Approximate values from a learned model (not simulated directly):

[ML-r2SCAN+rVV10] (Al2O3)0.286(ZnO)0.496(In2O3)0.218 glass (remark: a learned potential made the glass): mass density ρm = 5.05 g/cm^3
[ML-r2SCAN] amorphous Ni78Fe7Si8Ti7 (remark: a learned potential made the glass): mass density ρm = 8.21 g/cm^3
[ML-r2SCAN+rVV10] Si0.95La0.05O0.734N0.827 glass (remark: a learned potential made the glass): mass density ρm = 3.00 g/cm^3
[ML-r2SCAN] glassy Co56Zr8B36 (remark: a learned potential made the glass): mass density ρm = 7.65 g/cm^3
[ML-r2SCAN] glassy Fe84Al9Nb7 (remark: a learned potential made the glass): mass density ρm = 7.36 g/cm^3
[ML-r2SCAN] amorphous Cu72Fe13Si15 (remark: a learned potential made the glass): mass density ρm = 8.01 g/cm^3
[ML-r2SCAN+rVV10] (SnO2)0.758(Nb2O5)0.242 glass (remark: a learned potential made the glass): mass density ρm = 5.69 g/cm^3
[ML-r2SCAN+rVV10] amorphous B70K21Si9 oxide (remark: a learned potential made the glass): mass density ρm = 2.10 g/cm^3